Machine-learning estimates, not calculations

{"formula": "MgO (magnesium oxide)", "case": "Ga dopant on a Mg site next to a S dopant on an O site (GaMg–SO)", "xc": "ML-estimated DFT-HSE06", "remark": "shallow levels aren't counted", "charge-state transition level (3+/+) under the CBM [eV]": 6.5}
{"formula": "wurtzite GaN", "sg": "P63mc", "case": "As on N's site next to interstitial vanadium (V, which isn't a vacancy)", "xc": "estimated DFT-HSE06", "association energy for neutral defects (positive if bound) [eV]": 0.45}
{"formula": "Si (silicon)", "case": "substitutional Pd dopant next to a single vacancy (PdSi–VSi)", "xc": "estimated DFT-HSE06", "association energy for EF at the CBM (positive if bound) [eV]": 2.95}
{"formula": "monoclinic gallium oxide", "case": "N dopant on an O site next to interstitial Cu (N(O)–Cuᵢ)", "xc": "ML-predicted DFT-HSE06", "association energy for N(O)• + Cuᵢ•• ⇌ (N(O)–Cuᵢ)••• (positive if bound) [eV]": -0.5}
{"formula": "HfO2", "sg": "P21/c", "case": "Mn migration by the interstitial mechanism, monoclinic, charge 0", "xc": "surrogate DFT-r2SCAN", "migration barrier [eV]": 2.68}
{"formula": "GaAs (gallium arsenide)", "case": "F dopant on an As site next to a P dopant on a Ga site (FAs–PGa)", "xc": "estimated DFT-HSE06", "association energy for neutral defects (positive if bound) [eV]": 1.92}
{"formula": "α-alumina", "case": "C dopant on an O site next to a P dopant on an Al site (CO–PAl)", "xc": "surrogate DFT-HSE06", "remark": "shallow levels aren't counted", "charge-state transition level (6+/5+) referenced to the VBM [eV]": 0.86}
{"formula": "HfZrO4", "sg": "Pc", "case": "Se on O's site next to a vacancy of O, an ordered alloy", "xc": "surrogate DFT-HSE06", "remark": "shallow levels aren't counted", "charge-state transition level (4+/2+) under the CBM [eV]": 4.05}